Learned estimates of DFT results for possibly hypothetical materials

With ML-DFT-r2SCAN, we obtain for Ni3LaO6 (Cmmm) an asymptotic Curie temperature of 157 K.

Calculations on the interface between NbSn2 and β-Ga2O3 (100) with ML-r²SCAN with HSE06 band edges (remark: this method failed a lab check) yield a p-SBH of 3.66 eV.

Calculations on NdBiO3 (R-3) with ML-DFT-r2SCAN yield a maximum phonon wavenumber of 587 cm^-1.

Calculations on CoNiGa2 (P4/mmm) with ML-DFT-r2SCAN yield a dip reflectance of 37.2 %.

With ML-DFT-r2SCAN, we obtain for Y8SiAs4Te3 (R-3m) a reflectivity (633 nm) of 30.5 %.

Calculations on YBaMg4Ir2 (#38) with ML-DFT-r2SCAN yield a vm of 2.27 km/s.

Calculations on KFeTeO6 (#149) with ML-r²SCAN+U and HSE06 yield a R (below Eg) of 0.111.

Calculations on ZrPd4Pt3 (#71) with ML-DFT-r2SCAN yield an rms band velocity at the Fermi level of 3.81 ×10⁵ m/s.